Machine-learning estimates for known or invented materials (not simulated directly).

Nd₅SiTe₁₁Pb₂ (Pmm2) / ML-hybrid DFT (HSE06) (remark: 4f levels left out) / estimated electronic band gap: 0.00 eV
Sr₂Ge (Pnma), vacancy on the Ge sublattice / ML-hybrid DFT (HSE06) (remark: further charges may be stable) / (+/0) defect level above the top of the valence band: 0.76 eV
Hf₂CrNaO₆ (P1̄) / ML-r²SCAN+U / K_0: 116 GPa
RbSb (P2₁2₁2₁), temperature: 300 / ML-DFT (r2SCAN) / average lattice thermal conductivity κ_L at 300 K without isotope scattering (Boltzmann transport equation, r2SCAN): 0.38 W/(m·K)